Values estimated by a neural network for possibly hypothetical materials

With ML-r2SCAN, we obtain for the (0 1 0) facet of Cr<sub>5</sub>Nb<sub>15</sub>Se<sub>8</sub>S<sub>24</sub> [No. 38] a surface formation energy of 0.61 J m-2.
With ML-r²SCAN+rVV10, we obtain for the (001) surface of HfPd2 [Immm] a surface formation energy of 2.08 J m-2.
With ML-r2SCAN, we obtain for Cr at infinite dilution in bct indium an E<sub>sol</sub> relative to the pure solute element of 0.83 eV.
With ML-r2SCAN, we obtain for amorphous Ba<sub>0.61</sub>Y<sub>0.39</sub>O<sub>1.195</sub> (remark: a learned potential made the glass) a static relative permittivity ε<sub>r</sub> of 17.2.
Calculations on a trigonal Ta<sub>2</sub>C(01-11)/cubic BaSnO<sub>3</sub>(110) Schottky contact, lattice match 2 with ML-r²SCAN+rVV10 with HSE06 band edges (remark: this method failed a lab check) yield an n-type Schottky barrier of -0.68 eV.
With ML-r2SCAN, we obtain for Li<sub>2</sub>SbBi [No. 225] a predicted energy band gap of 0.00 eV.
Calculations on AlScGd [No. 62] with ML-r2SCAN yield a predicted energy band gap of 0.00 eV.
Calculations on amorphous Hf<sub>0.33</sub>Ta<sub>0.28</sub>Zr<sub>0.21</sub>La<sub>0.18</sub>O<sub>2.05</sub> with ML-r²SCAN+rVV10 (remark: a learned potential made the glass) yield a density of 7.65 g/cm3.
Calculations on C<sub>As</sub> in BaGe<sub>2</sub>As<sub>2</sub> [No. 105] with ML-r²SCAN+rVV10 with HSE06 band edges (remark: further charges may be stable) yield an acceptor ionization energy (0/-) of 0.04 eV.
Calculations on the (1 0 0) facet of AlAuZr<sub>6</sub> [No. 123] with ML-r2SCAN yield an E<sub>vac</sub> − E<sub>F</sub> of 3.71 eV.
Calculations on Pt<sub>9</sub>Ag<sub>3</sub>Ti<sub>4</sub>Ba<sub>2</sub> [No. 12] with ML-r2SCAN yield a resistivity ρ at 300 K of 48 μΩ cm.
With ML-r2SCAN, we obtain for MgCd<sub>2</sub>P<sub>2</sub>O<sub>8</sub> [No. 2] (at 300 kelvin) an isotopically pure κ<sub>ph</sub> of 2.69 W/m-K.